Neural-network predictions for known or invented materials:

| Formula | Symmetry | Functional | Lightness in the CIE L*a*b* color space |
|---|---|---|---|
| Zn3Sc2Si | No. 26 | ML-r2SCAN meta-GGA | 77.2 |